Estimated by a model fitted to DFT

Formula; Space group; Case; Functional; Remark; Result
bixbyite Y2O3; -; single Na interstitial immediately neighbouring an interstitial O atom; ML-predicted HSE06; -; binding energy (positive if they attract) (Na_i(+1) + O_i(+1) → Na_i–O_i(+2)) -0.2 eV
zinc-blende GaP; -; 1NN complex of Ta occupying one Ga site with F at an interstitial site; ML-estimated HSE06; shallow levels aren't counted; +1/0 ionization level above the VBM 1.17 eV
HfO2; Pca21; nearest-neighbor pair of W at a Hf site and Lu substituting for Hf; estimated HSE06; shallow levels aren't counted; -1/-2 charge-state transition energy above the VBM 4.98 eV
baddeleyite (ZrO2); -; Mg on Zr's site next to Zn on Zr's site; ML-predicted HSE06; -; binding energy associated with Mg_Zr(-2) + Zn_Zr(-2) → Mg_Zr–Zn_Zr(-4) -0.53 eV